Machine-learning estimates, not calculations

{"compound": "Al2O3", "space_group": "R-3c", "system": "I migration by the vacancy mechanism, corundum, on O's site, paired with a vacancy of O, charge +1", "method": "ML-estimated DFT-r2SCAN", "migration barrier [eV]": 4.57}